Surrogate-model predictions

We ran ML-estimated HSE06 hybrid DFT on As_O–Niᵢ in baddeleyite-type HfO₂ (remark: shallow levels aren't counted) and found that its transition level above valence band (0/-1) is 3.52 eV.
We ran surrogate HSE06 hybrid DFT on Pd_Si–Va_Si in diamond cubic Si (#227) (remark: shallow levels aren't counted) and found that its transition level above valence band (-1/-2) is 0.82 eV.
When Mg on C's site next to P on C's site in 4H-SiC (P63mc) is calculated with estimated HSE06 hybrid DFT (remark: shallow levels aren't counted), the transition level above valence band (0/-1) is 1.67 eV.
We ran ML-HSE06 hybrid DFT on Ca_Zr–Coᵢ in monoclinic ZrO₂ (remark: shallow levels aren't counted) and found that its transition level above valence band (+2/+1) is 0.36 eV.
We ran estimated HSE06 hybrid DFT on interstitial Be next to interstitial Fe in θ-Al2O3 (C2/m) (remark: shallow levels aren't counted) and found that its transition level above valence band (+2/0) is 4.92 eV.